Neural-network predictions

ML-r²SCAN with HSE06's shift run on amorphous As₀.₀₃Te₀.₇₉Se₀.₁₈ (remark: a learned potential made the glass; this method failed a lab check) finished: predicted Tauc gap = 0.6 eV
ML-r²SCAN with HSE06's shift run on amorphous Hf47Cu25Al20B8 oxide (remark: a learned potential made the glass; this method failed a lab check) finished: predicted Tauc gap = 4.4 eV
ML-r²SCAN with HSE06's shift run on amorphous magnesium hafnium oxynitride (Hf/(Mg+Hf) = 0.2, N/(N+O) = 0.44) (remark: a learned potential made the glass; this method failed a lab check) finished: predicted Tauc gap = 3.2 eV
ML-r²SCAN with HSE06's shift run on amorphous N50Si47Li3 oxide (remark: a learned potential made the glass; this method failed a lab check) finished: predicted Tauc gap = 4.8 eV
ML-r²SCAN with HSE06's shift run on amorphous Al₀.₃₈As₀.₀₆Te₀.₅₁Se₀.₀₅ (remark: a learned potential made the glass; this method failed a lab check) finished: predicted Tauc gap = 1.5 eV
ML-r²SCAN with HSE06's shift run on amorphous Ta₀.₅₂Si₀.₂₅Sb₀.₁₅Se₀.₀₈ (remark: a learned potential made the glass; this method failed a lab check) finished: predicted Tauc gap = 2.4 eV
ML-r²SCAN with HSE06's shift run on amorphous Mg₀.₆₈Ta₀.₂₉Ge₀.₀₃O₁.₄₇ (remark: a learned potential made the glass; this method failed a lab check) finished: predicted Tauc gap = 5.0 eV
ML-r²SCAN with HSE06's shift run on amorphous La₀.₆₁Ge₀.₁₇Hf₀.₁₇Al₀.₀₅O₁.₆₇ (remark: a learned potential made the glass; this method failed a lab check) finished: predicted Tauc gap = 5.3 eV
ML-r²SCAN with HSE06's shift run on amorphous In₀.₁₄Sb₀.₂₈B₀.₁₄Se₀.₄₄ (remark: a learned potential made the glass; this method failed a lab check) finished: predicted Tauc gap = 0.8 eV
ML-r²SCAN with HSE06's shift run on amorphous Y₀.₆₂Zr₀.₃₈O₁.₆₉ (remark: a learned potential made the glass; this method failed a lab check) finished: predicted Tauc gap = 5.3 eV
ML-r²SCAN with HSE06's shift run on amorphous Hf₀.₅In₀.₃₅W₀.₁₅O₁.₉₈ (remark: a learned potential made the glass; this method failed a lab check) finished: predicted Tauc gap = 4.0 eV
ML-r²SCAN with HSE06's shift run on amorphous Hf36Ti25Ta22Y17 oxide (remark: a learned potential made the glass; this method failed a lab check) finished: predicted Tauc gap = 4.4 eV
ML-r²SCAN with HSE06's shift run on amorphous Al84Y16 oxide (remark: a learned potential made the glass; this method failed a lab check) finished: predicted Tauc gap = 5.8 eV
ML-r²SCAN with HSE06's shift run on amorphous Sb41As6S44Se9 (remark: a learned potential made the glass; this method failed a lab check) finished: predicted Tauc gap = 1.4 eV
ML-r²SCAN with HSE06's shift run on amorphous As₀.₄₆Se₀.₁₉S₀.₃₅ (remark: a learned potential made the glass; this method failed a lab check) finished: predicted Tauc gap = 1.7 eV
ML-r²SCAN with HSE06's shift run on amorphous germanium lanthanum yttrium oxynitride (La/(Ge+La+Y) = 0.11, Y/(Ge+La+Y) = 0.09, N/(N+O) = 0.55) (remark: a learned potential made the glass; this method failed a lab check) finished: predicted Tauc gap = 3.4 eV
ML-r²SCAN with HSE06's shift run on amorphous Sr₀.₃₄K₀.₁₈Sb₀.₄₈ (remark: a learned potential made the glass; this method failed a lab check) finished: predicted Tauc gap = 1.5 eV
ML-r²SCAN with HSE06's shift run on amorphous Hf₀.₄₃Nb₀.₃₁Lu₀.₂₆O₂.₀₂ (remark: a learned potential made the glass; this method failed a lab check) finished: predicted Tauc gap = 4.4 eV
ML-r²SCAN with HSE06's shift run on amorphous Te₀.₆₁Ti₀.₃₉O₂ (remark: a learned potential made the glass; this method failed a lab check) finished: predicted Tauc gap = 3.6 eV
ML-r²SCAN with HSE06's shift run on amorphous C58Hf34Si8 oxide (remark: a learned potential made the glass; this method failed a lab check) finished: predicted Tauc gap = 5.9 eV
ML-r²SCAN with HSE06's shift run on amorphous Ge35Ga17S41Te7 (remark: a learned potential made the glass; this method failed a lab check) finished: predicted Tauc gap = 0.9 eV
ML-r²SCAN with HSE06's shift run on amorphous Sn₀.₀₃Ge₀.₄₇Se₀.₅ (remark: a learned potential made the glass; this method failed a lab check) finished: predicted Tauc gap = 0.8 eV
ML-r²SCAN with HSE06's shift run on amorphous silicon calcium oxynitride (Ca/(Si+Ca) = 0.21, N/(N+O) = 0.47) (remark: a learned potential made the glass; this method failed a lab check) finished: predicted Tauc gap = 5.2 eV
ML-r²SCAN with HSE06's shift run on amorphous Hf53Nb38Y9 oxide (remark: a learned potential made the glass; this method failed a lab check) finished: predicted Tauc gap = 4.4 eV
ML-r²SCAN with HSE06's shift run on amorphous Ti32Se47S21 (remark: a learned potential made the glass; this method failed a lab check) finished: predicted Tauc gap = 1.7 eV
ML-r²SCAN with HSE06's shift run on amorphous Al₀.₇Ti₀.₃O₁.₆₅ (remark: a learned potential made the glass; this method failed a lab check) finished: predicted Tauc gap = 4.3 eV
ML-r²SCAN with HSE06's shift run on amorphous Si₀.₅₇Y₀.₂₃Li₀.₂O₁.₅₉ (remark: a learned potential made the glass; this method failed a lab check) finished: predicted Tauc gap = 6.6 eV
ML-r²SCAN with HSE06's shift run on amorphous Al₀.₅₅Y₀.₄₅O₁.₅ (remark: a learned potential made the glass; this method failed a lab check) finished: predicted Tauc gap = 5.7 eV
ML-r²SCAN with HSE06's shift run on amorphous Si₀.₄₈In₀.₃₁P₀.₂₁O₁.₉₅ (remark: a learned potential made the glass; this method failed a lab check) finished: predicted Tauc gap = 4.5 eV
ML-r²SCAN with HSE06's shift run on amorphous Zr₀.₈₉Si₀.₁₁O₂ (remark: a learned potential made the glass; this method failed a lab check) finished: predicted Tauc gap = 5.2 eV
ML-r²SCAN with HSE06's shift run on amorphous B₀.₃₇Si₀.₃₃Y₀.₃O₁.₆₆ (remark: a learned potential made the glass; this method failed a lab check) finished: predicted Tauc gap = 6.6 eV
ML-r²SCAN with HSE06's shift run on amorphous Ta₀.₆₆P₀.₂₄Ge₀.₁O₂.₄₅ (remark: a learned potential made the glass; this method failed a lab check) finished: predicted Tauc gap = 4.8 eV